ML estimates for materials that may not exist (not first-principles results):

We ran ML-r2SCAN+rVV10 on RaAs₂P₂S₈ (space group C2/c, #15) and found that its isochoric specific heat at 298 K is 0.414 J/(g K).